Estimated by a model fitted to DFT

- monoclinic HfO2 [P21/c], nearest-neighbor pair of substitutional Fe on the Hf sublattice and a Ba_Hf substitution: ML-HSE06 binding energy of the complex formed via Ba_Hf(-2) + Fe_Hf(-2) → Ba_Hf–Fe_Hf(-4) -0.45 eV